orthorhombic CaTi2O5 (Pmmn) / ML-r2SCAN / bulk modulus B0 86 GPa